{"formula": "SnZrBr6", "sg": "P-31c, #163", "xc": "ML-r2SCAN+rVV10 shifted to the HSE06 gap", "long-wavelength Δn": 0.101}
{"formula": "C14H8Te2", "sg": "P21/c, #14", "xc": "ML-r2SCAN+rVV10 shifted to the HSE06 gap", "long-wavelength Δn": 0.48}
{"formula": "Sn2CsFr3I4Br8", "sg": "I4/mmm, #139", "xc": "ML-r2SCAN+rVV10 shifted to the HSE06 gap", "long-wavelength Δn": 0.076}
{"formula": "Ba10ScPaBi4As3P2", "sg": "P1", "xc": "ML-r2SCAN+rVV10 shifted to the HSE06 gap", "long-wavelength Δn": 0.169}
{"formula": "UPaCu2O6", "sg": "R-3, #148", "xc": "ML-r2SCAN shifted to the HSE06 gap", "long-wavelength Δn": 0.105}
{"formula": "RuLiO3", "sg": "R-3, #148", "xc": "ML-r2SCAN shifted to the HSE06 gap", "long-wavelength Δn": 0.46}
{"formula": "Rb2AsOF5", "sg": "I4mm, #107", "xc": "ML-r2SCAN+rVV10 shifted to the HSE06 gap", "long-wavelength Δn": 0.031}
{"formula": "C10Br8N2O2", "sg": "C2/c, #15", "xc": "ML-r2SCAN+rVV10 shifted to the HSE06 gap", "long-wavelength Δn": 0.46}
{"formula": "Cr3Ba2Rb3CO12", "sg": "P21/m, #11", "xc": "ML-r2SCAN+U shifted to the HSE06 gap", "long-wavelength Δn": 0.061}
{"formula": "Sn6Na2K4Sb3P3", "sg": "Cc, #9", "xc": "ML-r2SCAN+rVV10 shifted to the HSE06 gap", "long-wavelength Δn": 0.31}
{"formula": "NbScSr4O8", "sg": "P21/c, #14", "xc": "ML-r2SCAN shifted to the HSE06 gap", "long-wavelength Δn": 0.0193}
{"formula": "PaMnLiSe4", "sg": "Imma, #74", "xc": "ML-r2SCAN shifted to the HSE06 gap", "long-wavelength Δn": 0.174}
{"formula": "CsRb2Ge2Cl7", "sg": "P-3", "xc": "ML-r2SCAN+rVV10 shifted to the HSE06 gap", "long-wavelength Δn": 0.087}
{"formula": "BiSrO2Br", "sg": "P21/m, #11", "xc": "ML-r2SCAN shifted to the HSE06 gap", "long-wavelength Δn": 0.091}
{"formula": "KRb7Hg2P4S16", "sg": "P-1", "xc": "ML-r2SCAN+rVV10 shifted to the HSE06 gap", "long-wavelength Δn": 0.107}
{"formula": "Sr5SeS3O", "sg": "P-1, #2", "xc": "ML-r2SCAN shifted to the HSE06 gap+SOC", "long-wavelength Δn": 0.0078}